1. orthorhombic Ga5P3Se3 in Pmm2, substitutional O on the P site (O_P): ML-hybrid DFT (HSE06) (remark: further charges may be stable) transition level above valence band (0/-1) 0.89 eV
2. Li4Ca2MgGe2N6 in C2/m, Na on Ca's site: ML-r2SCAN with HSE06 band edges (remark: further charges may be stable) transition level above valence band (0/-1) 0.73 eV
3. Cu2MgSiTe3S in Cm, Al on Mg's site: ML-r2SCAN+rVV10 with HSE06 band edges (remark: further charges may be stable) transition level above valence band (0/-1) 1.53 eV
4. monoclinic strontium peroxide in C2/c, substitutional Cl on the O site (Cl_O): ML-hybrid DFT (HSE06) (remark: further charges may be stable) transition level above valence band (0/-1) 2.07 eV